Surrogate-model predictions for known or invented materials (not calculations):

Mg2TiO4 (P4122), As on Ti's site, in the growth that favours it most
functional: ML-r2SCAN with HSE06 band edges
remark: further charges may be stable
formation energy ΔEf with the Fermi level at the center of the bandgap: 0.23 eV